Estimates, from a fitted model

Columns: ML-estimated band gap [eV]; ML-estimated average volume per atom [Å³]
Sn0.7Ge0.3Se is 0.9 25.7
K1 O2 Rh1 is 1.8 12.77
TlSbS1.9Se0.1O8 is 4.1 15.13
OsS0.5Se1.5 is 1.4 16.81
Al0.41In0.59P is 2.3 23.2
Hf1 O1 Se1 is 2.5 16.52
Rb2Ga3AgSe6 (space group C2/c) is 1.9 28.5
Ir6In32Se21 is 0.9 24.8
Bi4 Hg3 S9 is 1.4 24.8
KCe2Mg4H15 is 2.7 11.12
Li3Al0.9Fe0.1N2 is 2.9 9.14
Be1 Cd2 S3 (space group Pnma) is 3.2 20.7
F1 O1 Sm1 is 6.1 14.15
HoFe0.47Cr0.53O3 is 1.9 11.17
BaAgOF is 3.0 19.14
Cs2SnI0.1Cl5.9 is 4.4 31.2
Cd0.92Be0.08Te is 1.7 32.3
Li2 N1 O5 Pr1 is 4.3 10.63
Zn0.9Be0.1Te is 2.5 27.4
Gd3Y13O24 is 5.6 15.02
Zn0.9Ta0.1S2 is 2.4 20.9
YCl0.5Br0.5O is 5.9 18.84
H2 O9 P3 Rb1 is 7.6 13.20
Bi2 Ge2 S1 Te4 is 0.44 28.8